Machine-learning estimates, not calculations

the N-terminated ε-TaN-structured TaN(11−21)–RuAl(110) interface was studied in estimated r2SCAN+rVV10 (remark: this method has passed no lab check, and failed one on pairs that react), where its work of interfacial separation per unit area equals 3.32 J/m2.
R3m NiS(11-20) on P63/mmc WB2(10-12) was studied in estimated r2SCAN+rVV10, where its interface separation energy equals 2.34 J/m2.
YPt2(100) grown on CaO(100) was studied in estimated r2SCAN+rVV10 (remark: this method failed a lab check: work of separation), where its interface separation energy equals 1.21 J/m2.
CuInSe2(110) grown on SrP(10-10) was studied in estimated r2SCAN+rVV10, where its interface separation energy equals 1.06 J/m2.
Fd-3m Si(110) on R-3m RbErS2(0001) was studied in estimated r2SCAN+rVV10, where its interface separation energy equals 0.27 J/m2.
Within estimated r2SCAN+rVV10, Mo5Si3(101) grown on Ir3Ge7(110) is found to have an interface separation energy of 3.15 J/m2.
TaIrTe4(001) grown on TiTe2(0001) was studied in estimated r2SCAN+rVV10, where its interface separation energy equals 0.31 J/m2.
TiB2(10-12) grown on NdSF(001) was studied in estimated r2SCAN+rVV10 (remark: this method failed a lab check: work of separation), where its interface separation energy equals 1.91 J/m2.
Within estimated r2SCAN+rVV10, Mo(110) grown on As2S3(010) (remark: this method failed a lab check: work of separation) is found to have an interface separation energy of 2.92 J/m2.
the LaScO3(100)–CuPd(110) interface was studied in estimated r2SCAN+rVV10 (remark: this method failed a lab check: a work of adhesion's change between two substrates), where its work of interfacial separation per unit area equals 1.34 J/m2.
Within estimated r2SCAN+rVV10, SnO(001) grown on BiI3(0001) is found to have an interface separation energy of 0.23 J/m2.
Pm-3m NiAl(110) on R-3m RbTmS2(10-14) was studied in estimated r2SCAN+rVV10 (remark: this method failed a lab check: work of separation), where its interface separation energy equals 1 J/m2.